Machine-learning estimates, not calculations

At the ML-estimated HSE06 level, one Ga atom in place of a host O atom adjacent to the B-on-Ge substitution in α-quartz GeO2 in P3121 shows a binding energy for E_F pinned at the conduction band's bottom of -0.18 eV.
According to ML-estimated HSE06, the 1NN complex of the Be-on-Y substitution with Cl at a site normally held by O in bixbyite Y2O3 has a binding energy (positive if they attract) (Fermi level at mid-gap) of 1.78 eV.
At the ML-HSE06 level, the Si_N substitutional defect and the C_N substitutional defect on neighbouring sites in wurtzite AlN shows a charge-conserving binding energy for C_N(0) + Si_N(+2) → C_N–Si_N(+2) of 2.54 eV.
At the ML-predicted HSE06 level, a complex of a La_Sr substitution and substitutional N on the O sublattice in tetragonal SrTiO3 in I4/mcm shows a Fermi-level-dependent binding energy at the conduction band's bottom of -0.1 eV.
At the surrogate HSE06 level, P on Si's site next to interstitial Si in silicon shows a binding energy of the +3 complex of -0.72 eV.
At the ML-HSE06 level, sodium at a titanium site paired with the titanium vacancy in rutile TiO2 shows a stabilization energy of the pair in Na_Ti(-3) + v_Ti(-2) → Na_Ti–v_Ti(-5) of 0.4 eV.
According to ML-estimated HSE06, Cu on the Ga sublattice and Mn occupying one Ga site side by side in wurtzite GaN in P63mc has an association energy for Cu_Ga(0) + Mn_Ga(+1) → Cu_Ga–Mn_Ga(+1) of 0.92 eV.
At the surrogate HSE06 level, a complex of Y replacing a Hf atom and a Li_i interstitial in monoclinic HfO2 shows a binding energy when E_F lies at the conduction band's bottom of -0.02 eV.
According to ML-predicted HSE06, O on P's site next to Ta on In's site in zinc-blende InP has a binding energy (positive if they attract) (O_P(0) + Ta_In(+1) → O_P–Ta_In(+1)) of 0.75 eV.
According to ML-HSE06, Fe in place of one Ga atom paired with substitutional Na on the Ga sublattice in zinc-blende GaAs has a binding energy for Fe_Ga(-1) + Na_Ga(-2) → Fe_Ga–Na_Ga(-3) of -0.56 eV.
At the estimated HSE06 level, the Hf_Al-W_Al pair in theta-Al2O3 in C2/m shows a binding energy associated with Hf_Al(-1) + W_Al(-1) → Hf_Al–W_Al(-2) of 0.98 eV.
At the surrogate HSE06 level, Be replacing a Ga atom next to F in place of one O atom in crystalline InGaZnO4, with Ga and Zn ordered in rows shows a binding energy of the neutral pair of 3.09 eV.